These calculated values have been blurred a little, so none is exact

Formula, Symmetry, System, Functional, Remark, Result
zinc-blende SiGe, -, "complex of Sn replacing a Ge atom and a vacancy on the Ge site, an ordered alloy", approximate HSE06, Sn_Ge–v_Ge(0) can rearrange into a lower defect; Sn_Ge(0) can rearrange into a lower defect; v_Ge(0) can rearrange into a lower defect, binding energy (positive if they attract) (Sn_Ge(0) + v_Ge(0) → Sn_Ge–v_Ge(0)) 0.1 eV
zinc-blende GaAs, F-43m, Sn occupying one Ga site directly beside Si occupying one Ga site, approximate HSE06, -, pair binding energy for a Fermi level at the conduction band's bottom -0.21 eV
diamond cubic Si, Fd-3m, single Si interstitial with In at a site normally held by Si as its nearest neighbour, approximate HSE06, -, binding energy with the Fermi level at mid-gap 1.02 eV
β-Si3N4, -, B occupying one Si site paired with one C atom in place of a host N atom at nearest-neighbour distance, approximate HSE06, -, complex binding energy for total charge +1 1.4 eV
hexagonal La2O3, -, Zr atom occupying a La site paired with an O interstitial, approximate HSE06, -, binding energy associated with Zr_La(+1) + O_i(-2) → Zr_La–O_i(-1) 1.23 eV
α-Al2O3, R-3c, La atom occupying an Al site next to Zr substituting for Al, approximate HSE06, -, reaction energy gain for La_Al(+2) + Zr_Al(+1) → La_Al–Zr_Al(+3) 0.21 eV
cubic AlAs, -, Te on As's site next to a vacancy of Al, approximate HSE06, v_Al can rearrange into a lower defect, complex binding energy for total charge -1 1.3 eV
monoclinic HfO2, P21/c, nearest-neighbour pair of Lu on the Hf sublattice and a single Ta atom replacing Hf, approximate HSE06, -, neutral-state association energy 3.92 eV
anatase (TiO2), -, Mg on Ti's site next to N on O's site, approximate HSE06, Mg_Ti–N_O(+5) has rearranged away from the named sites; Mg_Ti–N_O(+5) may not be converged; the host may rearrange around N_O(+7); N_O(+7) may not be converged, stabilization energy of the pair in Mg_Ti(-2) + N_O(+7) → Mg_Ti–N_O(+5) 2.41 eV
zinc-blende ZnSe, -, Al on Zn's site next to a vacancy of Se, approximate HSE06, -, pair binding energy for a Fermi level at the valence band's top -1.17 eV
Ge-I, -, Sn on Ge's site next to interstitial O, approximate HSE06, -, binding energy evaluated at the conduction band's bottom 0.23 eV
4H-SiC, -, "Cl atom occupying a C site next to an extra, interstitial N atom", approximate HSE06, Cl_C–N_i(+2) is lower with its parts further apart; N_i can rearrange into a lower defect, pair binding energy for a Fermi level at the valence band's top -1.79 eV
wurtzite AlN, -, nearest-neighbour configuration of an extra N atom between lattice sites and B on the Al sublattice, approximate HSE06, -, pair binding energy (B_Al(0) + N_i(0) → B_Al–N_i(0)) 1.77 eV
"In0.5Ga0.5As, with In and Ga in alternate (001) planes (the real alloy is mostly random)", -, substitutional S on the As site and Si occupying one In site on neighbouring sites, approximate HSE06, -, binding energy (positive if they attract) (Fermi level at mid-gap) -0.44 eV
molybdenite (MoS2), P63/mmc, complex of a vacant Mo site and a vacant S site, approximate HSE06, -, binding energy of the complex formed via v_Mo(-1) + v_S(-1) → v_Mo–v_S(-2) 1.86 eV
MgO, Fm-3m, Li substituting for Mg beside a Ga atom occupying a Mg site, approximate HSE06, -, complex binding energy with E_F at mid-gap 0.42 eV
β-Ga2O3, C2/m, tin replacing a gallium atom beside substitutional calcium on the gallium sublattice, approximate HSE06, -, binding energy in the neutral charge state 4.19 eV
"hafnon, HfSiO4", -, nearest-neighbor pair of a vacant O site and a missing Hf atom, approximate HSE06, v_Hf–v_O(-4) may not be converged; v_Hf(-4) may not be converged, fixed-charge binding energy for v_Hf(-4) + v_O(0) → v_Hf–v_O(-4) 0.36 eV
CaF2, Fm-3m, nearest-neighbor pair of Na on the Ca site and a Na atom occupying a Ca site, approximate HSE06, -, fixed-charge binding energy for Na_Ca(-1) + Na_Ca(0) → Na_Ca–Na_Ca(-1) 0.4 eV
wurtzite BeO, P63mc, B substituting for Be paired with a V_O vacancy, approximate HSE06, B_Be–v_O(-5) can rearrange into a lower defect; B_Be–v_O(-5) is lower with its parts further apart; some electrons of B_Be–v_O(-5) may be the host's own; B_Be–v_O(-5) may not be converged; B_Be–v_O can rearrange into a lower defect; B_Be(-4) can rearrange into a lower defect; B_Be(-4) may not be converged; some electrons of v_O(-4) may be the host's own; v_O(-4) has rearranged away from the named sites; v_O(-4) may not be converged; the host may rearrange around v_O(-4), binding energy (Fermi level at the conduction band's bottom) -1.88 eV
BN, F-43m, vacant B site directly beside S occupying one N site, approximate HSE06, -, pair binding energy at total charge +1 2.23 eV
monoclinic ZrO2, -, Cl on O's site next to a vacancy of O, approximate HSE06, -, binding energy of the -2 complex 0.03 eV
"Hf0.5Zr0.5O2 in hafnia's polar orthorhombic form, with Hf and Zr in alternate (001) planes", -, complex of C replacing an O atom and Ta at a Hf site, approximate HSE06, -, fixed-charge binding energy (q = -3) 0.72 eV
zinc-blende GaP, F-43m, Si at a site normally held by Ga directly beside a vacant Ga site, approximate HSE06, Si_Ga–v_Ga can rearrange into a lower defect; v_Ga can rearrange into a lower defect, binding energy for E_F pinned at the valence band's top 0.12 eV
bixbyite Y2O3, -, Ge_Y substitutional defect adjacent to H at an interstitial site, approximate HSE06, -, stabilization energy of the pair in Ge_Y(-1) + H_i(-1) → Ge_Y–H_i(-2) 0.23 eV
wurtzite GaN, P63mc, complex of C on the Ga site and a Ga vacancy, approximate HSE06, -, reaction energy gain for C_Ga(+1) + v_Ga(+1) → C_Ga–v_Ga(+2) 1.13 eV
quartz-type GeO2, -, Al_Ge-Y_Ge complex, approximate HSE06, Al_Ge–Y_Ge can rearrange into a lower defect; Y_Ge can rearrange into a lower defect, binding energy for Al_Ge(-1) + Y_Ge(0) → Al_Ge–Y_Ge(-1) 0.68 eV
InGaZnO4, P2/m, "Mg on the Zn sublattice with a single Sn atom replacing Ga as its nearest neighbour, an ordered alloy", approximate HSE06, -, binding energy evaluated at the conduction band's bottom -0.21 eV
diamond (C), -, nearest-neighbour configuration of a single Mg atom replacing C and H at an interstitial site, approximate HSE06, -, binding energy of the neutral pair 3.3 eV